Task: estimate the ML-r2SCAN+rVV10 result for Pm-3m ScPt(110) on Fd-3m NdPt2(110), fit 2.
Answer: shortest distance across 2.56 Å

Task: estimate the ML-r²SCAN result for Ga6ScLa (space group Pmm2).
Answer: plasmonic quality −ε1/ε2 at 633 nm 0.28

Q: What does ML-r²SCAN give for GaYLi2S4 (space group I-42m)?
A: The volume is 19.1 Å³/atom.

Task: estimate the ML-r2SCAN+U result for TcMo2O8 (space group C2/m).
Answer: magnetisation 0.000 T